Estimates, from a fitted model

For each compound: ML-estimated band gap [electron volts]; ML-estimated modulus of rigidity [GPa]
P-4b2 SrEu2PtO5 1.71 56
As2Ba4O21Se6 4.45 21
Mg4NdSb12 0.51 25
Nd0.6Ge3Bi2.4O10.5 3.72 38
La3Dy13O24 5.23 65
Y0.46Sb1.54Se2.6O0.4 0.88 21
LaNdO8V2 3.42 41
Cd0.03TeZn0.97 2.24 23
Fm-3m Cd0.96Ca0.04O 2.65 48
K2In2.9Ga0.1CuSe6 1.61 13
AsN5Si3 4.56 120
F5NaPb2 5.27 19
BaVSe0.7O2.2 0.50 39
R-3m Li0.92Cs0.08HF2 11.01 15
NaO5PTi 3.49 55
Zn0.96Mn0.04In2Se4 1.84 19
Cs1.8Tl0.2SnP2Se6 1.96 7.9
Pnma V2PbO5.94S0.06 2.62 34
Pmn21 HgTe0.5W0.5O4 2.97 34
LaZn3P2.99As0.01 0.37 42
Cs0.92Rb0.08Br 6.95 8
CdLa2Se4 1.92 22
O3PbTa 2.29 78
NO5Ta2Tb 2.55 100